Approximate values from a learned model for possibly hypothetical materials.

When the Sm<sub>2</sub>MgGeO<sub>6</sub> (01-12) surface [R-3] is calculated with ML-r²SCAN (remark: 4f levels left out), the VBM depth below vacuum is 5.5 eV.